Estimated by a model fitted to DFT

{"formula": "tetragonal TiSb2(110)/orthorhombic Si2CN4(100) junction", "xc": "ML-estimated r²SCAN+rVV10", "remark": "this method failed a lab check: work of separation", "work of separation (WoS) [J/m²]": 1.05}